Estimates for ideal, clean interfaces

Formula, Theory, Remark, Work of separation [J/m²]
P-3m1 Nd2O2S(0001) on a R-3m RbHoO2(10-14) substrate, ML-predicted r2SCAN+rVV10, -, 0.94
P63/mmc Ta2AlC(0001) on P63/mmc MoS2(0001), ML-predicted r2SCAN+rVV10, this method failed a lab check: work of separation, 2.35
Cmcm ZrSi2(001) on a Pm-3m TbMg(110) substrate, ML-predicted r2SCAN+rVV10, -, 2.32
Pm-3m YB6(110) on a Fm-3m Rb2PtCl6(110) substrate, ML-predicted r2SCAN+rVV10, this method failed a lab check: work of separation, 0.76
P6/mmm YbSi2(11-20) on a P4_132 Ta3Al2C(100) substrate, ML-predicted r2SCAN+rVV10, -, 2.92
Pmc21 ScAlN2(100) [wurtzite (11-20)] on P-3m1 TiS2(0001), ML-predicted r2SCAN+rVV10, -, 0.95
Pbcn W2C(111) on a Cmcm BaCu4S3(021) substrate, ML-predicted r2SCAN+rVV10, this method failed a lab check: work of separation, 2.65
I4_1md NbP(001) on a Pm-3m YZn(100) substrate, ML-predicted r2SCAN+rVV10, -, 3.5
R32 Ni3Se2(01-12) on Aea2 Si2CN4(100), ML-predicted r2SCAN+rVV10, this method failed a lab check: work of separation, 0.52
Mg-terminated KMgF3(001)–Au(001) interface, ML-predicted r2SCAN+rVV10, this method failed a lab check: a work of adhesion's change between two substrates, 0.52
Pnma AlO2H(100) on a P4/nmm PrSF(001) substrate, ML-predicted r2SCAN+rVV10, -, 0.37
I4_1/amd HfSiO4(101) on a P6_3mc BeO(10-10) substrate, ML-predicted r2SCAN+rVV10, -, 1.06
I4_1/amd Sn(110) on a P6_3/mmc WSe2(0001) substrate, ML-predicted r2SCAN+rVV10, this method failed a lab check: work of separation, 0.36
F-43m InAs(100) on a F-43m SiC(100) substrate, ML-predicted r2SCAN+rVV10, -, 3.38
P4_2/mnm RuO2(100) on a P6/mmm NbB2(10-11) substrate, ML-predicted r2SCAN+rVV10, -, 3.07
P4/mbm Ta3B2(100) on a Fm-3m Pt(100) substrate, ML-predicted r2SCAN+rVV10, -, 6.05
Aem2 Ta3S2(010) on P21/c Pd7Se2(10-1), ML-predicted r2SCAN+rVV10, -, 1.11
Pm-3m YbHg(110) on a Fm-3m PbSe(110) substrate, ML-predicted r2SCAN+rVV10, this method failed a lab check: work of separation, 1.42
R-3m BaTiF6(11-20) on Cmc21 Ag2GeS3(100), ML-predicted r2SCAN+rVV10, -, 0.18
Cmcm Pd3Te2(110) on P63/mmc SrAgP(0001), ML-predicted r2SCAN+rVV10, this method failed a lab check: work of separation, 1.78
Fm-3m YH2(110) on a P6_3/mmc Li3P(0001) substrate, ML-predicted r2SCAN+rVV10, this method failed a lab check: work of separation, 1.37
Fm-3m Ca(100) on a Fm-3m PbSe(100) substrate, ML-predicted r2SCAN+rVV10, this method failed a lab check: work of separation, 1.42
Fm-3m NdSb(100) on a P-3m1 HfS2(0001) substrate, ML-predicted r2SCAN+rVV10, this method failed a lab check: work of separation, 0.57
P63/mmc K3Sb(0001) on P-3m1 CaMg2Sb2(0001), ML-predicted r2SCAN+rVV10, -, 0.54